| compound | space group | functional | result |
|---|---|---|---|
| KCoS2 | No. 164 | ML-DFT-r2SCAN | clamped-ion permittivity ε_∞ computed with the r2SCAN functional 8.4 |
| Li2Ti2O5 | C2/m | ML-DFT-r2SCAN | clamped-ion permittivity ε_∞ computed with the r2SCAN functional 4.26 |
| Cs2NpPu2Se6 | No. 12 | ML-DFT-r2SCAN | clamped-ion permittivity ε_∞ computed with the r2SCAN functional 5.75 |
| MnC2F4 | C2/m | ML-r2SCAN+U+rVV10 and HSE06 | ε_inf 2.18 |
| Ni15InSi8O32 | No. 8 | ML-r2SCAN+U and HSE06 | ε_inf 3.88 |
| ZnSiO3 | No. 62 | ML-DFT-HSE06 | ε_inf 3.60 |
| CsErS2 | No. 166 | ML-r2SCAN and r2SCAN+rVV10 | ε_inf 4.66 |
| LiSnN | P63mc | ML-r2SCAN and r2SCAN+rVV10 | ε_inf 8.3 |
| BiAlS2 | No. 33 | ML-DFT-r2SCAN | clamped-ion permittivity ε_∞ computed with the r2SCAN functional 8.9 |
| Sr3Ge2O7 | No. 139 | ML-HSE06, on the structure from r2SCANh | optical dielectric constant ε_∞ calculated with HSE06 3.70 |
| AgCrO4 | No. 85 | ML-r2SCAN+U and HSE06 | ε_inf 5.65 |
| Li2MgZnAs2 | P-4m2 | ML-DFT-HSE06 | ε_inf 8.3 |
| Bi3GaO6 | No. 206 | ML-DFT-r2SCAN | clamped-ion permittivity ε_∞ computed with the r2SCAN functional 5.86 |
| Y3AgGeS7 | No. 173 | ML-r2SCAN and r2SCAN+rVV10 | ε_inf 6.98 |
| NaCa7Ga14RuO31 | C2/m | ML-DFT-r2SCAN | ε_inf 3.76 |
| P2O5 | P21/m | ML-DFT-r2SCAN | ε_inf 2.60 |
| K3MoO3N | No. 31 | ML-DFT-HSE06 | ε_inf 2.69 |
| FeLa4O4·2H2O | R-3 | ML-r2SCAN+U+rVV10 and HSE06 | ε_inf 4.36 |
| Nd2ThS5 | R32 | ML-DFT-r2SCAN | clamped-ion permittivity ε_∞ computed with the r2SCAN functional 7.07 |
| CuCrSe2 | No. 160 | ML-DFT-HSE06 | ε_inf 11.0 |
| MnScO3 | No. 160 | ML-DFT-r2SCAN | ε_inf 5.61 |
| Fr2SeCl4 | No. 139 | ML-DFT-r2SCAN | clamped-ion permittivity ε_∞ computed with the r2SCAN functional 3.03 |
| WOBr4 | No. 79 | ML-DFT-HSE06 | ε_inf 5.56 |
| Zr9RhO20 | P1 | ML-DFT-HSE06 | ε_inf 4.98 |